Estimated by a model fitted to DFT

We ran ML-predicted HSE06 on the Cu_Zn-Fe_i complex in zinc-blende ZnS in F-43m (remark: shallow levels aren't counted) and found that its transition level below conduction band (0/-1) is 0.64 eV.
We ran ML-HSE06 on the Ca_Sn-Y_Sn complex in rutile SnO2 in P42/mnm (remark: shallow levels aren't counted) and found that its transition level below conduction band (-1/-2) is 1.3 eV.
We ran ML-HSE06 on the Mg_Zr-W_Zr complex in baddeleyite (ZrO2) (remark: shallow levels aren't counted) and found that its transition level below conduction band (-2/-3) is 0.05 eV.
We ran ML-HSE06 on the Na_Si-Te_N complex in Si2N2O in Cmc21 (remark: shallow levels aren't counted) and found that its transition level below conduction band (0/-1) is 4.01 eV.
We ran estimated HSE06 on the Be_Hf-Si_Hf complex in monoclinic HfO2 (remark: shallow levels aren't counted) and found that its transition level below conduction band (-2/-3) is 0.51 eV.
When the In_Al-La_Al complex in α-Al2O3 is calculated with ML-estimated HSE06 (remark: shallow levels aren't counted), the transition level below conduction band (0/-2) is 0.57 eV.
We ran surrogate HSE06 on the Al_Si-Mg_C complex in 4H-SiC (remark: shallow levels aren't counted) and found that its transition level below conduction band (+1/0) is 2.04 eV.
We ran ML-predicted HSE06 on P on Si's site next to interstitial Co in diamond cubic Si in Fd-3m (remark: shallow levels aren't counted) and found that its transition level below conduction band (+1/0) is 0.29 eV.
When the Sc_Ge-Li_i complex in argutite (GeO2) is calculated with estimated HSE06 (remark: shallow levels aren't counted), the transition level below conduction band (+1/0) is 3.52 eV.
We ran ML-predicted HSE06 on the F_P-Lu_In complex in zinc-blende InP in F-43m (remark: shallow levels aren't counted) and found that its transition level below conduction band (+2/+1) is 0.52 eV.
When the Na_B-W_B complex in h-BN is calculated with ML-predicted HSE06 (remark: shallow levels aren't counted), the transition level below conduction band (+1/0) is 3.74 eV.
We ran ML-HSE06 on the Al_Zr-N_i complex in ordered Hf0.5Zr0.5O2 in Pc (ordered alloy phase) (remark: shallow levels aren't counted) and found that its transition level below conduction band (+2/+1) is 3.89 eV.
When the Cl_i-H_i complex in cubic diamond (C) is calculated with ML-estimated HSE06 (remark: shallow levels aren't counted), the transition level below conduction band (0/-1) is 0.26 eV.